Neural-network predictions for materials that may not exist (not simulated directly)

ML-r2SCAN meta-GGA run on Co12In3Ga (space group P4/mmm) finished: smallest principal Drude plasma energy ħω_p = 4.71 eV
ML-r2SCAN meta-GGA run on GaTaLa (space group P-62m) finished: smallest principal Drude plasma energy ħω_p = 2.01 eV
ML-r2SCAN meta-GGA run on CaYNb (space group R-3m) finished: smallest principal Drude plasma energy ħω_p = 1.87 eV
ML-r2SCAN meta-GGA run on SnRh4Sr2Si3 (space group P-4m2) finished: smallest principal Drude plasma energy ħω_p = 2.57 eV
ML-r2SCAN meta-GGA run on SnZr (space group Pnma) finished: smallest principal Drude plasma energy ħω_p = 1.95 eV
ML-r2SCAN meta-GGA run on Ag4HfZr (space group C2/m) finished: smallest principal Drude plasma energy ħω_p = 2.51 eV
ML-r2SCAN meta-GGA run on Cu2Zn2Ca3Si4 (space group P2/c) finished: smallest principal Drude plasma energy ħω_p = 2.33 eV
ML-r2SCAN meta-GGA run on Nb3Ru2Sr (space group Cmcm) finished: smallest principal Drude plasma energy ħω_p = 2.17 eV
ML-r²SCAN+rVV10 run on TiMgTe4 (space group I4/mmm) finished: smallest principal Drude plasma energy ħω_p = 1.00 eV
ML-r2SCAN meta-GGA run on HfSb5 (space group Cmmm) finished: smallest principal Drude plasma energy ħω_p = 3.47 eV
ML-r2SCAN meta-GGA run on AlMoYC (space group P2/c) finished: smallest principal Drude plasma energy ħω_p = 2.05 eV
ML-r2SCAN meta-GGA run on ZnAg4Ba2Si3 (space group P-4m2) finished: smallest principal Drude plasma energy ħω_p = 3.52 eV
ML-r2SCAN meta-GGA run on PdIr2Si2 (space group C2/m) finished: smallest principal Drude plasma energy ħω_p = 3.20 eV
ML-r2SCAN meta-GGA run on GaZn3 (space group I4/mmm) finished: smallest principal Drude plasma energy ħω_p = 9.66 eV
ML-r2SCAN meta-GGA run on Pd5Th4Sc (space group P4/mmm) finished: smallest principal Drude plasma energy ħω_p = 4.10 eV
ML-r2SCAN meta-GGA run on AuNi3Pd (space group C2/m) finished: smallest principal Drude plasma energy ħω_p = 4.80 eV
ML-r2SCAN meta-GGA run on Sr2Ni3Si2 (space group Pmma) finished: smallest principal Drude plasma energy ħω_p = 1.18 eV
ML-r2SCAN meta-GGA run on Ca2In7Al (space group P-4m2) finished: smallest principal Drude plasma energy ħω_p = 2.28 eV
ML-r2SCAN meta-GGA run on Cu12Mg4Si23Ge6 (space group P-1) finished: smallest principal Drude plasma energy ħω_p = 1.56 eV
ML-r2SCAN meta-GGA run on Ga3Pt4RhLa2 (space group P-4m2) finished: smallest principal Drude plasma energy ħω_p = 2.37 eV
ML-r2SCAN meta-GGA run on Rh6BaY5 (space group Cmmm) finished: smallest principal Drude plasma energy ħω_p = 4.01 eV
ML-r2SCAN meta-GGA run on SnFe2Ca2 (space group Immm) finished: smallest principal Drude plasma energy ħω_p = 1.49 eV
ML-r2SCAN meta-GGA run on MnGa5Sr (space group P4/mmm) finished: smallest principal Drude plasma energy ħω_p = 4.33 eV
ML-r2SCAN meta-GGA run on Rh2Ag6Sc (space group C2/m) finished: smallest principal Drude plasma energy ħω_p = 4.06 eV
ML-r2SCAN meta-GGA run on AuTa4W (space group Pmmm) finished: smallest principal Drude plasma energy ħω_p = 3.72 eV
ML-r2SCAN meta-GGA run on Cr2IrV3 (space group Cmmm) finished: smallest principal Drude plasma energy ħω_p = 3.54 eV
ML-r2SCAN meta-GGA run on Au9Pt3Y (space group C2/m) finished: smallest principal Drude plasma energy ħω_p = 3.96 eV
ML-r2SCAN meta-GGA run on Ni7TeSi2 (space group I4/mmm) finished: smallest principal Drude plasma energy ħω_p = 3.25 eV
ML-r2SCAN meta-GGA run on In3La5Sr (space group P-1) finished: smallest principal Drude plasma energy ħω_p = 1.39 eV
ML-r2SCAN meta-GGA run on Al2Fe2Cu (space group Pmmn) finished: smallest principal Drude plasma energy ħω_p = 2.39 eV
ML-r2SCAN meta-GGA run on In2PtPd8 (space group C2/m) finished: smallest principal Drude plasma energy ħω_p = 3.54 eV
ML-r2SCAN meta-GGA run on FeMg4La (space group Pmma) finished: smallest principal Drude plasma energy ħω_p = 2.12 eV